Approximate values from a learned model for possibly hypothetical materials (not simulated directly)

At the ML-RPBE level, the (10$\bar{1}$7) facet of Hf$_{5}$C$_{3}$N$_{2}$ [R$\bar{3}$m] shows an adsorption energy of H by RPBE of -0.2 eV.